Task: estimate the ML-r²SCAN result for MgSc2ZnO5 (space group R3m, No. 160).
Answer: isotope-pure κ_ph at room temperature, averaged over directions (BTE, r2SCAN) 17.3 W m⁻¹ K⁻¹

Q: What does ML-r²SCAN give for Ba6Zn3CuAg10 (space group I4/mmm, No. 139)?
A: The estimated VBM–CBM gap is 0.00 eV.

Task: estimate the ML-HSE result for amorphous Si83Sr17 oxide (remark: a learned potential made the glass).
Answer: estimated E_gap (incl. tail states) 5.46 eV

Q: What does ML-HSE06 with spin–orbit coupling give for In0.125Al0.625Ga0.25N/AlN on AlN(0001) (remark: this method failed a lab check)?
A: The barrier height for holes going from In0.125Al0.625Ga0.25N to AlN is 0.57 eV.

Task: estimate the ML-r2SCAN and r2SCAN+rVV10 result for YOF (space group R-3m, No. 166).
Answer: static dielectric constant κ 11.6

Task: estimate the ML-r²SCAN result for Pd4AuRuGe (space group P4/mmm, No. 123).
Answer: formation enthalpy -0.14 eV atom⁻¹

Task: estimate the ML-r2SCAN with HSE06 band edges result for the Cr3Si/Ge (110) contact (remark: this method failed a lab check).
Answer: n-SBH 0.50 eV

Q: What does ML-r²SCAN give for Na14Li7P3S6 (space group P21, No. 4)?
A: The formation enthalpy is -1.06 eV atom⁻¹.

Q: What does ML-r2SCAN+U give for a (3-1-21) slab of BaBi3Fe3TiO12 (space group R3, No. 146) (from the bulk band edges)?
A: The E_vac − E_VBM is 5.90 eV.

Q: What does ML-r²SCAN give for Cs4PbSr3F12 (space group R-3m, No. 166)?
A: The CBM effective mass is 1.23 m0.

Task: estimate the ML-r2SCAN+rVV10 with HSE06 band edges result for N at the Te position in ordered Mg0.5Cd0.5Te (space group P3m1, No. 156) (in the growth that favours it most) (remark: further charges may be stable).
Answer: midgap formation energy 1.83 eV

Q: What does ML-HSE give for the neutral O vacancy in Li2UW2O10 (space group P-1, No. 2) (O-rich)?
A: The formation energy E_f is 3.50 eV.

Q: What does ML-r²SCAN give for Zn3Ga2S6 (space group C2, No. 5)?
A: The bulk elastic modulus is 57 GPa.

Task: estimate the ML-r²SCAN result for the (001) surface of NiCa2N3 (space group Immm).
Answer: NH3 adsorption energy (r2SCAN) -0.74 eV

Q: What does ML-r2SCAN with HSE06 band edges give for Ce on Sc's site in BaSc2Si3O10 (space group P21/m) (remark: further charges may be stable)?
A: The transition level ε(+/0) measured from the VBM is 3.47 eV.

Q: What does ML-r²SCAN give for BaAu4Zn2 (space group Fmmm, No. 69)?
A: The estimated VBM–CBM gap is 0.00 eV.

Task: estimate the ML-r²SCAN result for Si-Ti-Sc-O-N glass (cation ratio Si:Ti:Sc = 65:20:15, N/(N+O) = 0.29) (remark: a learned potential made the glass).
Answer: estimated E_gap (incl. tail states) 2.17 eV

Task: estimate the ML-r²SCAN result for TaMg3 (space group R-3m, No. 166).
Answer: estimated VBM–CBM gap 0.00 eV

Q: What does ML-r2SCAN+rVV10 give for CsAuTl2Se4 (space group R3, No. 146)?
A: The formation enthalpy is -0.47 eV atom⁻¹.

Q: What does ML-r²SCAN give for the MgCu2/Cd2SeTe (001) contact?
A: The specific interfacial energy is 0.06 J m⁻².

Task: estimate the ML-r²SCAN result for a (211) slab of HfCo8 (space group I4/mmm, No. 139).
Answer: vacuum work function 4.29 eV

Task: estimate the ML-r²SCAN result for a (103) slab of Li2GeSiO5 (space group P4/nmm, No. 129).
Answer: E_vac − E_VBM 6.39 eV

Task: estimate the ML-r²SCAN result for a dilute As solute in In (space group I4/mmm).
Answer: heat of solution ΔH_sol from the pure element 0.44 eV

Task: estimate the ML-r²SCAN result for FrB6O9F (space group P1, No. 1).
Answer: effective mass of a hole (m*_h) 9.5 m0